Surrogate-model predictions

- I4/mmm SnF4(001) on P-43m Cu3VSe4(100): estimated r2SCAN+rVV10 separation work 0.47 J m⁻²
- RhSi(001) with a NiAl(110) overlayer: estimated r2SCAN+rVV10 (remark: this method has passed no lab check, and failed one on pairs that react) ideal work of separation (W_sep) 2.98 J m⁻²